A fitted model's guesses:

1. bilayer CuSe2Cl: ML-r2SCAN+rVV10 (remark: this method failed a lab check) work of separation 0.284 J/m²
2. InS (Pnma, #62), (S_In + In_S) defect complex, charge: 0: ML-r2SCAN meta-GGA energy to exchange two nearby atoms 4.64 eV
3. Al9CaRh2 (P6/mmm, #191), (Al_Rh + Rh_Al) defect complex, charge: 0: ML-r2SCAN meta-GGA energy to exchange two nearby atoms 2.57 eV
4. Hf4MgN3Sb2 (R-3m, #166): ML-r2SCAN meta-GGA predicted band gap 0.00 eV
5. Pnma CaSc2O4(100) on Fm-3m GeTe(111): ML-r2SCAN+rVV10 with HSE06 band edges valence offset (film less substrate) -3.10 eV
6. cubic BaS(100)/layered hexagonal MgMoN2(10-12) interface: ML-r2SCAN+rVV10 (remark: this method failed a lab check) work of separation 0.89 J/m²
7. AlO18Sc11 (P3, #143): ML-r2SCAN meta-GGA predicted band gap 4.53 eV
8. Sr6Ca2ThZn2Ga8 (R3m): ML-r2SCAN meta-GGA predicted band gap 0.00 eV